Machine-learning estimates, not calculations

Task: estimate the surrogate r²SCAN+rVV10 result for a P6₃/mmc lutetium(101̄1)/Pnma palladium monogermanide (111) stack.
Answer: ideal work of separation 3.93 J/m^2

Task: estimate the surrogate r²SCAN+rVV10 result for a Pm3̄m FeNi₃(111)/R3̄m antimony telluride (0001) stack (remark: this method failed a lab check: work of separation).
Answer: ideal work of separation 1.49 J/m^2

Task: estimate the surrogate r²SCAN+rVV10 result for Pa-3 PdSb2(110) on Pm-3m PdCu3(110).
Answer: ideal work of separation 2.61 J/m^2

Task: estimate the surrogate r²SCAN+rVV10 result for a Pm3̄m YZn(100)/Pnma yttrium orthoaluminate (001) stack (remark: this method failed a lab check: work of separation).
Answer: ideal work of separation 1.62 J/m^2

Task: estimate the surrogate r²SCAN+rVV10 result for P63/mmc CrSb(0001) on P63/mmc InSe(0001) (remark: this method failed a lab check: work of separation).
Answer: ideal work of separation 1.67 J/m^2

Q: What does surrogate r²SCAN+rVV10 give for lead(111)/calcium titanate (100) (remark: this method failed a lab check: a work of adhesion's change between two substrates)?
A: The ideal work of separation is 0.43 J/m^2.

Task: estimate the surrogate r²SCAN+rVV10 result for a Pnma phosphorus pentoxide (100)/Fm3̄m silver bromide (110) stack.
Answer: ideal work of separation 0.18 J/m^2

Task: estimate the surrogate r²SCAN+rVV10 result for Fd-3m MgRh2O4(100) on R-3m CuRhO2(01-12).
Answer: ideal work of separation 2.16 J/m^2

Q: What does surrogate r²SCAN+rVV10 give for an Im3̄m chromium(110)/Cmc2₁ barium zinc fluoride (010) stack (remark: this method failed a lab check: work of separation)?
A: The ideal work of separation is 0.77 J/m^2.

Q: What does surrogate r²SCAN+rVV10 give for a Fm3̄m Co₂FeAl(111)/Cmcm zirconium disilicide (001) stack?
A: The ideal work of separation is 4.11 J/m^2.

Q: What does surrogate r²SCAN+rVV10 give for a Fm3̄m titanium nitride (100)/Fm3̄m diiridium phosphide (100) stack?
A: The ideal work of separation is 3.04 J/m^2.

Q: What does surrogate r²SCAN+rVV10 give for a P6₃/mmc chromium antimonide (101̄0)/P6̄m2 tantalum nitride (101̄0) stack?
A: The ideal work of separation is 1.91 J/m^2.